Estimated by a model fitted to DFT

Compound & Symmetry & System & Functional & Result \\
\hline
magnesium oxide MgO & - & Ba-Li pair (Ba$_{Mg}$–Li$_{Mg}$) & ML-estimated hybrid DFT (HSE06) & binding energy (positive if they attract) (between neutral defects) 1.19 eV \\
β-Ga$_{2}$O$_{3}$ & - & Fe-Mo pair (Fe$_{Ga}$–Mo$_{Ga}$) & surrogate hybrid DFT (HSE06) & binding energy (positive if they attract) (Fe_Ga(0) + Mo_Ga(0) → Fe_Ga–Mo_Ga(0)) 0.1 eV \\
α-Al2O3 & R-3c & C on O's site next to Li on Al's site & surrogate hybrid DFT (HSE06) & binding energy (positive if they attract) (C_O(0) + Li_Al(-2) → C_O–Li_Al(-2)) 0.1 eV \\
zinc oxide ZnO & - & Sc-vacancy pair (Sc$_{Zn}$–Va$_{O}$) & ML-hybrid DFT (HSE06) & binding energy (positive if they attract) (Sc_Zn(+1) + v_O(0) → Sc_Zn–v_O(+1)) -0.37 eV \\
CuAu-type InGaAs$_{2}$ & - & La-N pair (La$_{In}$–N$_{As}$), ordered alloy phase & ML-estimated hybrid DFT (HSE06) & binding energy (positive if they attract) (La_In(0) + N_As(0) → La_In–N_As(0)) 0.56 eV \\
rhombohedral LaAlO3 & R-3c & C on La's site next to Cl on O's site & ML-predicted hybrid DFT (HSE06) & binding energy (positive if they attract) (Fermi level at mid-gap) 1.08 eV \\
C & Fd-3m & Al-Co pair (Al$_{C}$–Co$_{i}$) & ML-predicted hybrid DFT (HSE06) & binding energy (positive if they attract) (between neutral defects) 4.65 eV \\
monoclinic HfO$_{2}$ & P2$_{1}$/c & Br-F pair (Br$_{O}$–F$_{i}$) & ML-estimated hybrid DFT (HSE06) & binding energy (positive if they attract) (Br_O(-1) + F_i(-1) → Br_O–F_i(-2)) 0.54 eV \\
h-BN & P63/mmc & Mo on B's site next to Sr on B's site & ML-hybrid DFT (HSE06) & binding energy (positive if they attract) (Mo_B(0) + Sr_B(-1) → Mo_B–Sr_B(-1)) 0.97 eV \\
Cu2O & Pn-3m & As on O's site next to interstitial N & ML-predicted hybrid DFT (HSE06) & binding energy (positive if they attract) (As_O(-1) + N_i(-1) → As_O–N_i(-2)) -0.78 eV \\
InGaZnO₄ & P2/m & complex formed by a substitutional Nb impurity at the Ga site and a substitutional K impurity at the Zn site, chemically ordered alloy & ML-predicted hybrid DFT (HSE06) & binding energy (positive if they attract) (K_Zn(0) + Nb_Ga(+2) → K_Zn–Nb_Ga(+2)) 0.28 eV \\
4H-SiC & P6$_{3}$mc & Cl-N pair (Cl$_{C}$–N$_{C}$) & estimated hybrid DFT (HSE06) & binding energy (positive if they attract) (between neutral defects) 1.12 eV \\
wurtzite BeO & P6$_{3}$mc & vacancy-Li pair (Va$_{Be}$–Li$_{i}$) & ML-estimated hybrid DFT (HSE06) & binding energy (positive if they attract) (Fermi level at the valence band's top) 0.39 eV \\
gallium antimonide GaSb & - & P-P pair (P$_{Ga}$–P$_{Sb}$) & ML-hybrid DFT (HSE06) & binding energy (positive if they attract) (P_Ga(+2) + P_Sb(0) → P_Ga–P_Sb(+2)) -0.09 eV \\
HfZrO4 & Pc & Ca on Hf's site next to N on O's site, an ordered alloy & ML-hybrid DFT (HSE06) & binding energy (positive if they attract) (Ca_Hf(-2) + N_O(+5) → Ca_Hf–N_O(+3)) 2.44 eV \\
rutile GeO$_{2}$ & - & In-Mg pair (In$_{Ge}$–Mg$_{Ge}$) & ML-hybrid DFT (HSE06) & binding energy (positive if they attract) (In_Ge(-1) + Mg_Ge(-2) → In_Ge–Mg_Ge(-3)) -0.84 eV \\